Estimates for ideal, clean interfaces

1. face-centered cubic Al(110)/ε-Ni3N(11-21): ML-r²SCAN+rVV10 work of separation W_sep 3.4 J/m2
2. hexagonal TaB2(10-11)/rhombohedral Ni3Se2(01-12): ML-r²SCAN+rVV10 work of separation W_sep 1.5 J/m2
3. C11b TaNi2(001)/cubic Mo3Si(100): ML-r²SCAN+rVV10 work of separation W_sep 4.9 J/m2
4. P213 RhSi(100) on Cmcm HfGe2(010): ML-r²SCAN+rVV10 work of separation W_sep 2.8 J/m2
5. hexagonal Mo2GaC(10-10)/rhombohedral ZnTiO3(10-14): ML-r²SCAN+rVV10 (remark: this method failed a lab check: work of separation) work of separation W_sep 0.8 J/m2
6. hexagonal NbN(10-12)/cubic Ir(100): ML-r²SCAN+rVV10 work of separation W_sep 5.5 J/m2
7. cubic Co2MnSi(211)/hexagonal Pd2Ge(11-21): ML-r²SCAN+rVV10 work of separation W_sep 3.3 J/m2
8. hexagonal V2AlC(10-10)/cubic ScPt(110): ML-r²SCAN+rVV10 work of separation W_sep 2.2 J/m2
9. body-centered cubic Ra(110)/orthorhombic PdSi(101): ML-r²SCAN+rVV10 work of separation W_sep 1.8 J/m2
10. cubic LaMg(100)/hexagonal C(0001): ML-r²SCAN+rVV10 work of separation W_sep 1.1 J/m2
11. rhombohedral PdCoO2(01-15)/monoclinic MoO2(010): ML-r²SCAN+rVV10 work of separation W_sep 1.6 J/m2
12. cubic C(111)/rhombohedral ZnTiO3(0001): ML-r²SCAN+rVV10 work of separation W_sep 0.7 J/m2
13. P42/n Hf3Ge(100) on P21/m ZrS3(001): ML-r²SCAN+rVV10 (remark: this method failed a lab check: work of separation) work of separation W_sep 2.6 J/m2
14. hexagonal WC(11-20)/cubic YPt3(111): ML-r²SCAN+rVV10 work of separation W_sep 4.7 J/m2
15. cubic LaRh2(100)/body-centered cubic Mo(111): ML-r²SCAN+rVV10 work of separation W_sep 3.9 J/m2
16. fcc Cu(100)/orthorhombic CuSe2(001): ML-r²SCAN+rVV10 work of separation W_sep 2.2 J/m2
17. orthorhombic PtGeSe(010)/tetragonal Cu2CdSiTe4(001): ML-r²SCAN+rVV10 work of separation W_sep 0.8 J/m2
18. P4/mmm PdHg(110) on P63/mmc MoTe2(0001): ML-r²SCAN+rVV10 (remark: this method failed a lab check: work of separation) work of separation W_sep 0.7 J/m2
19. orthorhombic WP2(021)/hexagonal Ti(0001): ML-r²SCAN+rVV10 work of separation W_sep 4.6 J/m2
20. TaN(11-20) (P-62m)/hexagonal MoSe2(0001): ML-r²SCAN+rVV10 (remark: this method failed a lab check: work of separation) work of separation W_sep 0.4 J/m2
21. interface between RuAl(110) and ZnTiO3(0001): ML-r²SCAN+rVV10 (remark: this method failed a lab check: a work of adhesion's change between two substrates) work of separation W_sep 1.3 J/m2
22. tetragonal K2MgH4(001)/cubic BaS(100): ML-r²SCAN+rVV10 work of separation W_sep 0.3 J/m2
23. rhombohedral KLaTe2(0001)/rhombohedral MgPdF6(0001): ML-r²SCAN+rVV10 work of separation W_sep 1 J/m2
24. cubic PtAl(111)/cubic V3Sn(111): ML-r²SCAN+rVV10 work of separation W_sep 4.7 J/m2
25. orthorhombic perovskite SrNbO3(100)/cubic La2O3(110): ML-r²SCAN+rVV10 (remark: this method failed a lab check: work of separation) work of separation W_sep 1.4 J/m2
26. rutile-type RuO2(110)/tetragonal Ti5Te4(100): ML-r²SCAN+rVV10 work of separation W_sep 1 J/m2
27. interface between Al(001) and LiYF4(101): ML-r²SCAN+rVV10 (remark: this method failed a lab check: a work of adhesion's change between two substrates) work of separation W_sep 0.4 J/m2
28. cubic Ag2MoO4(110)/cubic Rb2O(110): ML-r²SCAN+rVV10 work of separation W_sep 1.3 J/m2
29. orthorhombic CrB(010)/body-centered cubic Mo(100): ML-r²SCAN+rVV10 work of separation W_sep 5.5 J/m2
30. P4/mmm CoPt(001) on I4/mcm Co2B(110): ML-r²SCAN+rVV10 work of separation W_sep 4.1 J/m2
31. interface between Zr(0001) and YAlO3(001): ML-r²SCAN+rVV10 (remark: this method failed a lab check: a work of adhesion's change between two substrates) work of separation W_sep 2.4 J/m2
32. cubic MgPd(110)/rhombohedral NaHoS2(10-14): ML-r²SCAN+rVV10 (remark: this method failed a lab check: work of separation) work of separation W_sep 1 J/m2